Machine-learning estimates, not calculations

formula, space group, system, method, result
monoclinic hafnia, -, substitutional barium on the hafnium site adjacent to substitutional boron on the hafnium site (BaHf–BHf), ML-HSE06 hybrid DFT, binding energy (positive if they attract) (Fermi level at the conduction band's bottom) 0.3 eV
wurtzite gallium(III) nitride, P6₃mc, substitutional yttrium on the gallium site adjacent to substitutional lithium on the gallium site (YGa–LiGa), ML-estimated HSE06 hybrid DFT, binding energy (positive if they attract) (Li_Ga(-1) + Y_Ga(0) → Li_Ga–Y_Ga(-1)) 0.24 eV
diamond cubic silicon, -, interstitial nitrogen atom adjacent to a substitutional sodium atom (Nᵢ–Na_Si), surrogate HSE06 hybrid DFT, binding energy (positive if they attract) (Na_Si(-1) + N_i(0) → Na_Si–N_i(-1)) 1.49 eV
β-gallium(III) oxide, C2/m, substitutional sodium on the gallium site adjacent to substitutional sodium on the gallium site (NaGa–NaGa), surrogate HSE06 hybrid DFT, binding energy (positive if they attract) (Na_Ga(-2) + Na_Ga(-1) → Na_Ga–Na_Ga(-3)) -0.18 eV